Surrogate-model predictions

{"compound": "SiC", "space_group": "F-43m", "system": "vacancy-mediated chromium diffusion, 3C, on C's site, paired with a vacancy of C, charge +3", "method": "ML-r2SCAN", "migration barrier [eV]": 5.85}
{"compound": "HfZrO4", "space_group": "Pc", "system": "Ca_int carrying total charge +2, ordered ferroelectric", "method": "ML-estimated r2SCAN", "activation energy for migration [eV]": 2.2}
{"compound": "rutile GeO2", "space_group": "P42/mnm", "system": "vacancy of Ge next to interstitial C", "method": "estimated HSE06", "pair binding energy for a Fermi level at mid-gap [eV]": 6.47}
{"compound": "h-BN", "system": "complex of Na substituting for B and a Cu interstitial", "method": "surrogate HSE06", "complex binding energy with E_F at the conduction band's bottom [eV]": 1.3}
{"compound": "Y2O3", "space_group": "Ia-3", "system": "Ti migration by the interstitial mechanism, bixbyite, charge +3", "method": "ML-estimated r2SCAN", "kinetic barrier to long-range diffusion [eV]": 1.87}
{"compound": "bixbyite In2O3", "system": "sodium atom occupying an indium site paired with titanium at an indium site", "method": "ML-estimated HSE06", "binding energy for E_F pinned at mid-gap [eV]": 1.05}
{"compound": "beta-Ga2O3", "system": "B occupying one Ga site paired with Be occupying one Ga site at nearest-neighbour distance", "method": "surrogate HSE06", "binding energy (positive if they attract) (B_Ga(+1) + Be_Ga(0) → B_Ga–Be_Ga(+1)) [eV]": 0.38}
{"compound": "α-Al2O3", "space_group": "R-3c", "system": "Sn on Al's site next to interstitial vanadium (V, which isn't a vacancy)", "method": "surrogate HSE06", "Eb (energy cost of separating the pair) for Sn_{Al}⁺¹ + vanadium_{i}⁺¹ -> (Sn_{Al}–vanadium_{i})⁺² [eV]": -0.09}
{"compound": "zinc-blende SiGe", "space_group": "F-43m", "system": "Co_i-H_i complex, an ordered alloy", "method": "ML-predicted HSE06", "remark": "shallow levels aren't counted", "thermodynamic +2/0 level above the valence band [eV]": 0.03}
{"compound": "bulk 2H-WSe2", "system": "1NN complex of the Se vacancy with one C atom in an interstitial position", "method": "ML-estimated HSE06", "remark": "shallow levels aren't counted", "energy of the +2/+1 transition above the valence band top [eV]": 0.07}
{"compound": "wurtzite ZnO", "system": "As_O substitution paired with Ga at a Zn site", "method": "ML-HSE06", "binding energy evaluated at mid-gap [eV]": 0.62}
{"compound": "2H-MoS2", "system": "B at a Mo site next to Nb at a Mo site", "method": "ML-predicted HSE06", "remark": "shallow levels aren't counted", "transition level above valence band (0/-1) [eV]": 0.19}
{"compound": "monoclinic HfO2", "system": "Ni atom at an interstitial site in the +3 charge state", "method": "estimated HSE06", "migration enthalpy [eV]": 3.54}
{"compound": "β-Si3N4", "system": "complex of an interstitial C atom and a single Y atom replacing Si at nearest-neighbour separation", "method": "ML-HSE06", "stabilization energy of the pair in Y_Si(-1) + C_i(0) → Y_Si–C_i(-1) [eV]": 0.73}
{"compound": "baddeleyite (ZrO2)", "system": "nearest-neighbor pair of Se replacing an O atom and a Be_Zr substitution", "method": "ML-estimated HSE06", "binding energy evaluated at the conduction band's bottom [eV]": 1.41}
{"compound": "ZnSe", "space_group": "F-43m", "system": "interstitial tungsten diffusion, zinc-blende, charge +3", "method": "ML-predicted r2SCAN", "migration barrier [eV]": 1.34}
{"compound": "zircon (ZrSiO4)", "system": "Fe_Si-Ni_Si pair", "method": "estimated HSE06", "energy lowering upon pairing, Fe_Si(-1) + Ni_Si(0) → Fe_Si–Ni_Si(-1) [eV]": 0.4}
{"compound": "hafnon, HfSiO4", "system": "Nb on the Hf sublattice paired with Be on the Si sublattice at nearest-neighbour distance", "method": "ML-estimated HSE06", "complex binding energy for total charge -3 [eV]": -0.59}
{"compound": "CdTe", "system": "vacancy-mediated Sn_Cd (V_Cd partner) carrying total charge -2, zinc-blende", "method": "estimated r2SCAN", "hopping barrier for long-range diffusion [eV]": 1.61}
{"compound": "alpha-quartz silicon dioxide", "system": "complex of vanadium at an interstitial site and P at the Si position", "method": "estimated hybrid DFT (HSE06)", "binding energy Eb ((P_{Si}-vanadium_{i})^1- formed from P_{Si}^1- + vanadium_{i}^0, positive if bound) [eV]": 1.55}
{"compound": "wurtzite GaN", "space_group": "P63mc", "system": "P on N's site next to Ta on Ga's site", "method": "estimated HSE06", "remark": "shallow levels aren't counted", "distance of the +1/0 level below the conduction band [eV]": 0.37}
{"compound": "crystalline InGaZnO4, with Ga and Zn ordered in rows", "system": "nearest-neighbor pair of a gallium vacancy and substitutional hafnium on the zinc sublattice", "method": "ML-estimated HSE06", "binding energy for all-neutral constituents [eV]": 4.57}
{"compound": "bromellite (BeO)", "system": "Mg atom occupying a Be site paired with Ta on the Be site", "method": "surrogate HSE06", "remark": "shallow levels aren't counted", "0/-1 charge-state transition energy above the VBM [eV]": 7.39}
{"compound": "zinc-blende GaAs", "system": "one Nb atom in place of a host Ga atom directly beside Mg on the Ga sublattice", "method": "ML-predicted HSE06", "binding energy of the neutral pair [eV]": 1.06}
{"compound": "CuAu-I ordered InGaAs2", "space_group": "P-4m2", "system": "Ta on Ga's site next to Zn on Ga's site, an ordered alloy", "method": "ML-HSE06", "pair binding energy for a Fermi level at the valence band's top [eV]": 0.53}
{"compound": "diamond-cubic Ge", "space_group": "Fd-3m", "system": "S on Ge's site next to interstitial C", "method": "ML-HSE06", "energy lowering upon pairing, S_Ge(0) + C_i(0) → S_Ge–C_i(0) [eV]": 2.15}
{"compound": "zinc-blende InP", "system": "Cd occupying one In site as a nearest neighbour of one Cr atom in an interstitial position", "method": "surrogate HSE06", "remark": "shallow levels aren't counted", "transition level above valence band (+1/0) [eV]": 0.8}
{"compound": "2H-WS2", "space_group": "P63/mmc", "system": "1NN complex of the S interstitial with one B atom in place of a host W atom", "method": "ML-predicted HSE06", "energy lowering upon pairing, B_W(-1) + S_i(0) → B_W–S_i(-1) [eV]": 0.9}
{"compound": "diamond", "system": "Ga on C's site next to interstitial K", "method": "ML-estimated HSE06", "binding energy (positive if they attract) (Ga_C(0) + K_i(+1) → Ga_C–K_i(+1)) [eV]": 0.79}
{"compound": "tetragonal SnO", "system": "Sb-for-Sn substitution next to vanadium in an interstitial position", "method": "estimated hybrid DFT (HSE06)", "remark": "shallow levels aren't counted", "transition level above valence band (+4/+3) [eV]": 0.14}
{"compound": "wurtzite AlN", "system": "nearest-neighbor pair of Hf at an Al site and Br substituting for N", "method": "ML-HSE06", "remark": "shallow levels aren't counted", "thermodynamic charge transition level (+2/+1) from the valence band [eV]": 3.48}
{"compound": "silicon", "system": "Sn on Si's site next to interstitial Mn", "method": "estimated HSE06", "binding energy at E_F = the conduction band's bottom [eV]": 0.1}